# Values estimated by a neural network (not simulated directly)

## Zr2CO (P63/mmc)
ML-DFT-PBEsol results
predicted bandgap: 0.0 eV

## Li$_2$SrSiSe$_4$ (I$\bar{4}$2m, no. 121)
ML-DFT-r2SCAN results
predicted bandgap: 2.4 eV

## Ti$_2$NbNi (P4/mmm, no. 123)
ML-DFT-r2SCAN results
predicted bandgap: 0.0 eV

## RuPt$_3$ (P4/nmm, no. 129)
ML-DFT-r2SCAN results
predicted bandgap: 0.0 eV

## Ba3Ce3Nb2NiS10 (P4/mmm)
ML-r2SCAN+rVV10 results
predicted bandgap: 0.0 eV

## BaLaBi$_3$Si$_3$O$_{13}$ (P2$_1$, no. 4)
ML-DFT-r2SCAN results
predicted bandgap: 3.9 eV

## CoY$_3$O$_5$ (Cmcm, no. 63)
ML-DFT-r2SCAN results
predicted bandgap: 0.3 eV

## LaZr$_5$Pd$_4$ (P4/m, no. 83)
ML-DFT-r2SCAN results
predicted bandgap: 0.0 eV

## Li$_4$BaTe$_3$ (P4/mmm, no. 123)
ML-r2SCAN+rVV10 results
predicted bandgap: 2.0 eV

## Ba$_2$Mg$_2$Ga$_9$Ir$_4$Pd$_5$ (P3m1, no. 156)
ML-DFT-r2SCAN results
predicted bandgap: 0.0 eV

## Zr2Ta2AlP3Se10 (I4/mmm)
ML-r2SCAN+rVV10 results
predicted bandgap: 0.0 eV

## C$_8$H$_{14}$N$_4$OS (P$\bar{1}$, no. 2)
ML-DFT-r2SCAN results
predicted bandgap: 3.4 eV